Rough figures, taken from calculations and perturbed at random

[approximate HSE06] BAs (space group F-43m), interstitial C diffusion, zinc-blende, charge -2: migration enthalpy (at least along [0 0 1]) = 1.54 eV
[approximate r2SCAN] InP (space group F-43m), W interstitial in charge state +1, zinc-blende, unpaired electrons: 1 (remark: The search reached its limit of time before it had tried every likely hop, so a lower path is likelier than usual; If the spin changes on the way, to 3 unpaired electrons, the barrier in r2SCAN could be as low as 0.95 eV; If the spin changes on the way, to 3 unpaired electrons, the barrier in HSE06 could be as low as 0.78 eV): migration barrier (in all three dimensions) = 1.62 eV
[approximate r2SCAN] GaN (space group P63mc), Br in interstitial configuration with charge -1, wurtzite: migration enthalpy (in all three dimensions) = 1.59 eV
[approximate r2SCAN] Co, H_i, hcp: long-range migration barrier (in all three dimensions) = 0.78 eV